These calculated values have been blurred a little, so none is exact.

The segregation energy per defect obtained with approximate r²SCAN (Ansatz, on a learned potential's structure, mesh ang: 24) for the Ir Σ19(331) GB with interstitial O at site 1 is about -1.50 eV.
For reference, the approximate DFT (r2SCAN) segregation energy per defect for a Σ9(221) grain boundary in Rh with Cl for its roomy atom and Cl for its tight atom is about -2.08 eV.
Approximate r²SCAN (VASP, on a learned potential's structure, cutoff ev: 450, mesh ang: 32, semicore: True) segregation energy per defect for a Σ7(123) grain boundary in Mo, second form, with C for its tight atom: -2.6 eV.
Turning to a Σ9(221) cobalt bicrystal with phosphorus occupying grain-boundary interstice 1, the approximate r²SCAN (Ansatz) segregation energy per defect amounts to -0.78 eV.
Checked the approximate r²SCAN (VASP, on a learned potential's structure, cutoff ev: 450, mesh ang: 32, semicore: True) segregation energy per defect for a (11-21) Ru GB with O solute in interstitial void 3 and got -0.1 eV.
Method: approximate DFT (r2SCAN); property: segregation energy per defect; structure: the Ru (10-12) grain boundary (structure 2) with interstitial C at site 3 and substitutional C at the loose site; value: about -0.1 eV.
In the case of a Σ3 (110) twist grain boundary in Mo with C at interstitial site 2, the segregation energy per defect from approximate r²SCAN (Ansatz, on a learned potential's structure, coarse mesh) is about -1.3 eV.
What does approximate r²SCAN (Ansatz, on a learned potential's structure, mesh ang: 32) give for the segregation energy per defect of a Σ11(332) grain boundary in Mo with a vacancy at its most open atomic site? about -3.38 eV.
Turning to a Σ3(111) GB in Ir with S segregated to the large-volume substitutional site in a 3-fold supercell, the approximate DFT (r2SCAN) segregation energy per defect amounts to about -0.16 eV.
For a Σ11(332) Mo GB with O inserted interstitially at position 2, we find the approximate r²SCAN (Ansatz, on a learned potential's structure, mesh ang: 32) segregation energy per defect to be -2.11 eV.
